Estimates, from a fitted model

For each compound: ML-estimated bandgap [eV]; ML-estimated thermal conductivity [W/(m K)]; ML-estimated hardness [gigapascals]
Sm(GaS2)3, 2.7 1.11 4.23
Cu2CdGeS0.9Se3.1, 1.5 1.52 2.67
Mg2In2Te2Se3 (space group P-3m1), 1.9 1.93 1.60
ZnSn2S3, 1.6 0.94 1.22
KLu2S2NO10, 5.6 1.72 3.56
NbAg3S3.91Se0.09, 2.4 0.89 1.47
Ge2Te0.06SeS0.94, 1.3 0.99 1.42
rubidium iron bismuth oxide (RbFe2BiO5), 1.8 2.64 4.39
cesium zinc gallium telluride (CsZn4Ga5Te12), 1.7 1.52 2.12
potassium thallium lead selenide (K0.7Tl3.3PbSe3), 0.8 0.364 0.74
Ge0.4Sn0.6O2, 3.9 38.9 13.2
RbCeSiS4, 2.9 1.10 2.34
ZnGa2Se3O, 2.7 2.36 3.76
Rb4Sn3PdI12 (space group Pnma), 1.3 0.280 0.64
Sr0.08Cr0.92Cl3, 2.2 1.74 2.16
TaZnNO2, 2.8 3.35 11.1
Er0.4Lu0.6VO4, 3.6 6.4 7.1
ScNiSeCl3, 2.0 1.83 2.06
Na3OBr0.4I0.6, 3.1 1.52 1.37
K2Ag3Sb3Se7, 1.6 0.468 0.89
C0.2O0.8, 5.3 3.13 1.20
Se4TaTl3, 1.8 0.339 0.92
zirconium titanium sulfide (Zr0.9Ti0.1S2), 1.5 5.2 2.36
Tm0.9Nd0.1NiO3, 0.50 2.94 10.9